At the ML-DFT (r2SCAN) level, the In2CdKP3O12(100) surface in P21/c shows an E_vac − E_VBM of 6.94 eV. At the ML-r²SCAN with HSE06's shift level, melt-quenched amorphous Ge44Sb28Te14Se14 (remark: a learned potential made the glass; this method failed a lab check) shows a predicted E_g (Tauc) of 0.31 eV. According to ML-HSE06+SOC, In0.125Ga0.875As/In0.125Al0.875As0.0625Sb0.9375 on In0.125Ga0.875Sb(001) (remark: this method failed a lab check) has a valence band discontinuity ΔE_v (positive if higher in In0.125Ga0.875As) of 0.16 eV. According to ML-DFT (r2SCAN), Al9V3Pd4Au5 in R-3m has an unscreened plasma frequency of 3.06 eV. At the ML-DFT (r2SCAN) level, VGe2 on InAs(110) shows an interface energy per unit area of 1.12 J/m2. According to ML-DFT (r2SCAN), the Pd5Cu3V2Sc3(001) surface in Cmme has a WF of 4.24 eV. According to ML-hybrid DFT (HSE06), the YSiBO5(01-13) surface in P31 (from the bulk band edges) has an E_vac − E_VBM of 8.47 eV. At the ML-DFT (r2SCAN) level, AlRu6Si5 in Immm shows a shear modulus of 125 GPa. According to ML-r²SCAN+U, BiCrO3 (bismuth chromite) in R-3c has a predicted band gap E_g of 2.24 eV. At the ML-DFT (r2SCAN) level, Fr2RaAs2O6 in R-3m shows a m_e* of 0.51 m_0. At the ML-r²SCAN+rVV10 with HSE06 band edges level, P-62m Pt2Ge(11-21) on P-4m2 InGaAs2(100) [zincblende (110)], fit 2 (remark: this method failed a lab check) shows an E_c − E_F at the interface of 0.02 eV. At the ML-r²SCAN+rVV10 level, the Sn5Rh3La2(011) surface in Ibam shows a WF of 3.97 eV. At the ML-DFT (r2SCAN) level, melt-quenched amorphous 74.7ZrO2·9.9La2O3·15.4SiO2 (remark: a learned potential made the glass) shows a low-frequency dielectric constant of 20.9. According to ML-DFT (r2SCAN), the Si2IrMo3(20-1) surface in P21/m has a WF of 4.61 eV. At the ML-DFT (r2SCAN) level, the (01-12) surface of CaLaMg17 in R3m shows a WF of 3.49 eV. At the ML-r²SCAN with HSE06 band edges level, ZnO(000-1) covered by VPt2 (remark: this method failed a lab check) shows an E_c − E_F at the interface of 0.25 eV.